Estimated by a model fitted to DFT

ferroelectric orthorhombic HfO2, Ta occupying one Hf site with a single Ca atom replacing Hf as its nearest neighbour
functional: ML-HSE06
neutral complex dissociation energy: 3.7 eV

SiC [P63mc], Si-site Sr with an adjacent Si vacancy in charge state -2, 4H
functional: ML-predicted r2SCAN
activation energy for migration: 3.88 eV

α-Al2O3, Li on Al's site next to Mn on Al's site
functional: estimated HSE06
binding energy (attraction positive) for Li_Al(0) + Mn_Al(+1) → Li_Al–Mn_Al(+1): 1.28 eV